amorphous In9Se77S14
functional: ML-r2SCAN+rVV10
remark: a learned potential made the glass
elastic modulus (E): 14.6 GPa

C11H16BNO4 (space group P21), neutral H vacancy, H-rich
functional: ML-r²SCAN
defect formation energy: 1.81 eV

Na2MgSiGe10Te16 (space group P42/mmc), V on Mg's site
functional: ML-HSE
remark: further charges may be stable
trap level Et − Ev (1+/0): 0.10 eV

AgNb14O36 (space group Immm), Ag migration by the interstitial mechanism, path: the easiest
functional: ML-r2SCAN on a learned potential's paths
migration barrier: 0.73 eV

Mg4SnGe3Te8 (space group I212121)
functional: ML-GGA-PBEsol
formation enthalpy: -0.38 eV atom⁻¹

In0.3125Ga0.6875As0.25Sb0.75–InGaP (In content 75%) heterointerface, pseudomorphic on InP(001)
functional: ML-HSE06+SOC
remark: this method failed a lab check
conduction band discontinuity ΔEc (positive if higher in In0.75Ga0.25P): -0.13 eV

TaPtZn (space group F-43m)
functional: ML-r²SCAN
estimated E_gap: 0.00 eV

hexagonal Zn (0001) deposited on tetragonal ThOTe (001)
functional: ML-r2SCAN+rVV10
remark: this method failed a lab check
interfacial work of separation: 0.43 J/m2

Ba5Ta2O10 (space group Cmc21)
functional: ML-r²SCAN
static dielectric constant κ: 24.5

RaPr2InGaO7 (space group P1)
functional: ML-r2SCAN+rVV10, without spin-orbit coupling, averaged at 300 K, over all directions
mean hole effective mass mh*: 1.82 mₑ

Ba(N3)2 (space group Fddd)
functional: ML-HSE06 with spin-orbit coupling where it matters, averaged at 300 K, over all directions
average effective mass of holes with the HSE06 hybrid functional: 5.1 mₑ

CoCu3Si6Ni6Sb2 (space group I-4)
functional: ML-r²SCAN
plasma energy: 4.13 eV